Machine-learning estimates, not calculations

estimated HSE predicts that B on Mg's site next to Mg on O's site in MgO (space group Fm-3m) has an E$_b$ for neutral pair from neutral constituents (energy released on pairing) of 4.64 eV.
surrogate HSE gives an Al–As defect pair (Al$_{\mathrm{N}}$–As$_{\mathrm{N}}$) in wurtzite AlN an E$_b$ for (Al$_{\mathrm{N}}$–As$_{\mathrm{N}}$)$^{-}$ formed from Al$_{\mathrm{N}}^{-}$ + As$_{\mathrm{N}}^{0}$ (energy released on pairing) of 0.56 eV.
estimated HSE gives F on O's site next to Zn on Si's site in Si2N2O (space group Cmc21) an E$_b$ for (F$_{\mathrm{O}}$–Zn$_{\mathrm{Si}}$)$^{-}$ formed from F$_{\mathrm{O}}^{+}$ + Zn$_{\mathrm{Si}}^{2-}$ (energy released on pairing) of 2.91 eV.
surrogate HSE predicts that a Sr–Cu defect pair (Sr$_{\mathrm{Hf}}$–Cu$_{\mathrm{i}}$) in polar orthorhombic HfO$_2$ (space group Pca2$_1$, #29) has an E$_b$ for Fermi energy at mid-gap (energy released on pairing) of 0.62 eV.
ML-predicted HSE gives a Ba–Ga defect pair (Ba$_{\mathrm{Ga}}$–Ga$_{\mathrm{As}}$) in zinc-blende GaAs (space group F$\bar{4}$3m, #216) an E$_b$ for neutral pair from neutral constituents (energy released on pairing) of 1 eV.
ML-HSE predicts that a F–O defect pair (F$_{\mathrm{O}}$–O$_{\mathrm{Al}}$) in theta-Al$_2$O$_3$ has an E$_b$ for (F$_{\mathrm{O}}$–O$_{\mathrm{Al}}$)$^{4-}$ formed from F$_{\mathrm{O}}^{-}$ + O$_{\mathrm{Al}}^{3-}$ (energy released on pairing) of 3.39 eV.
surrogate HSE gives Cl at an interstitial site neighboring vanadium at an interstitial site in 4H-SiC (space group P6$_3$mc, #186) an E$_b$ for (Cl$_{\mathrm{i}}$–vanadium$_{\mathrm{i}}$)$^{0}$ formed from Cl$_{\mathrm{i}}^{-}$ + vanadium$_{\mathrm{i}}^{+}$ (energy released on pairing) of 1.59 eV.
estimated HSE gives a Zr–Mn defect pair (Zr$_{\mathrm{In}}$–Mn$_{\mathrm{i}}$) in bixbyite In$_2$O$_3$ an E$_b$ for neutral pair from neutral constituents (energy released on pairing) of 0.05 eV.
ML-predicted HSE predicts that the complex formed by a Na-on-Sc substitution and a Fe interstitial in C-type Sc2O3 has an E$_b$ for Fermi energy at the conduction band edge (energy released on pairing) of 0.2 eV.
estimated HSE gives Lu on Ce's site next to Sn on Ce's site in ceria (CeO2) (space group Fm-3m) an E$_b$ for (Lu$_{\mathrm{Ce}}$–Sn$_{\mathrm{Ce}}$)$^{-}$ formed from Lu$_{\mathrm{Ce}}^{-}$ + Sn$_{\mathrm{Ce}}^{0}$ (energy released on pairing) of 0.2 eV.
estimated HSE predicts that Hf on In's site next to Mg on Ga's site in InGaZnO4 (space group P2/m) (an ordered alloy) has an E$_b$ for Fermi energy at the valence band edge (energy released on pairing) of 0.09 eV.
surrogate HSE gives a B–Li defect pair (B$_{\mathrm{Ga}}$–Li$_{\mathrm{i}}$) in β-Ga$_2$O$_3$ (space group C2/m, #12) an E$_b$ for (B$_{\mathrm{Ga}}$–Li$_{\mathrm{i}}$)$^{+}$ formed from B$_{\mathrm{Ga}}^{0}$ + Li$_{\mathrm{i}}^{+}$ (energy released on pairing) of 0.5 eV.
ML-HSE gives a C–Ga defect pair (C$_{\mathrm{Ga}}$–Ga$_{\mathrm{i}}$) in wurtzite GaN an E$_b$ for (C$_{\mathrm{Ga}}$–Ga$_{\mathrm{i}}$)$^{4+}$ formed from C$_{\mathrm{Ga}}^{+}$ + Ga$_{\mathrm{i}}^{3+}$ (energy released on pairing) of 1.16 eV.
ML-estimated HSE predicts that Cl on N's site next to Hf on B's site in BN (space group F-43m) has an E$_b$ for (Cl$_{\mathrm{N}}$–Hf$_{\mathrm{B}}$)$^{-}$ formed from Cl$_{\mathrm{N}}^{0}$ + Hf$_{\mathrm{B}}^{-}$ (energy released on pairing) of 2.15 eV.
ML-estimated HSE predicts that Nb on Zr's site next to S on O's site in monoclinic ZrO2 (space group P21/c) has an E$_b$ for (Nb$_{\mathrm{Zr}}$–S$_{\mathrm{O}}$)$^{5+}$ formed from Nb$_{\mathrm{Zr}}^{+}$ + S$_{\mathrm{O}}^{4+}$ (energy released on pairing) of -0.44 eV.
ML-predicted HSE gives N on S's site next to Zr on Mo's site in 2H-MoS2 (space group P63/mmc) an E$_b$ for Fermi energy at the conduction band edge (energy released on pairing) of -0.8 eV.